Machine-learning estimates, not calculations

We ran ML-predicted HSE on the S-W pair (SO–WHf) in ferroelectric orthorhombic hafnium oxide (remark: shallow levels aren't counted) and found that its (4-/3-) charge transition level above the VBM is 5.44 eV.
We ran estimated HSE on the F-Se pair (FO–SeO) in monoclinic zirconia (remark: shallow levels aren't counted) and found that its (-/0) charge transition level above the VBM is 5.11 eV.
We ran ML-predicted HSE on the Fe-Ta pair (FeSi–TaSi) in beta-silicon nitride in P6₃/m, No. 176 (remark: shallow levels aren't counted) and found that its (2-/-) charge transition level above the VBM is 4.62 eV.
We ran ML-HSE on the vacancy-Ni pair (Vac_Si–Niᵢ) in diamond cubic silicon (remark: shallow levels aren't counted) and found that its (-/0) charge transition level above the VBM is 0.57 eV.
We ran surrogate HSE on Si on P's site next to interstitial O in zinc-blende InP in F-43m (remark: shallow levels aren't counted) and found that its (-/2+) charge transition level above the VBM is 0.13 eV.
We ran surrogate HSE on the Cl-N pair (Cl_S–Nᵢ) in molybdenite (molybdenum disulfide) in P6₃/mmc, No. 194 (remark: shallow levels aren't counted) and found that its (+/2+) charge transition level above the VBM is 0.1 eV.
When the Cd-O pair (Cd_Ga–Oᵢ) in monoclinic gallium oxide is calculated with ML-HSE (remark: shallow levels aren't counted), the (3-/-) charge transition level above the VBM is 3.59 eV.
When a vanadium-on-Si substitution adjacent to an interstitial vanadium atom in 4H-silicon carbide in P6₃mc, No. 186 is calculated with ML-estimated HSE (remark: shallow levels aren't counted), the (-/0) charge transition level above the VBM is 2.69 eV.
When the N-F pair (N_O–Fᵢ) in HZO in Pc, No. 7 (long-range-ordered alloy) is calculated with ML-predicted HSE (remark: shallow levels aren't counted), the (3+/4+) charge transition level above the VBM is 1.22 eV.
When the Si-Zr pair (SiO–ZrAl) in alpha-alumina in R3̄c, No. 167 is calculated with surrogate HSE (remark: shallow levels aren't counted), the (5+/7+) charge transition level above the VBM is 1.07 eV.
We ran ML-predicted HSE on the Lu-N pair (LuAl–NAl) in w-aluminum nitride (remark: shallow levels aren't counted) and found that its (-/0) charge transition level above the VBM is 3.08 eV.
We ran surrogate HSE on C on W's site next to Li on W's site in 2H-WS2 in P63/mmc (remark: shallow levels aren't counted) and found that its (2-/-) charge transition level above the VBM is 0.77 eV.
When the K-N pair (KSi–NO) in sinoite (disilicon dinitride oxide) is calculated with ML-HSE (remark: shallow levels aren't counted), the (-/0) charge transition level above the VBM is 1.96 eV.
We ran surrogate HSE on Cd on Y's site next to W on Y's site in cubic Y2O3 in Ia-3 (remark: shallow levels aren't counted) and found that its (2+/3+) charge transition level above the VBM is 0.26 eV.
When the Ca-C pair (Ca_Ga–Cᵢ) in α-gallium nitride is calculated with estimated HSE (remark: shallow levels aren't counted), the (-/0) charge transition level above the VBM is 2.37 eV.
When the Li-Li pair (Liᵢ–Liᵢ) in alpha-quartz silica is calculated with ML-predicted HSE (remark: shallow levels aren't counted), the (0/2+) charge transition level above the VBM is 4.97 eV.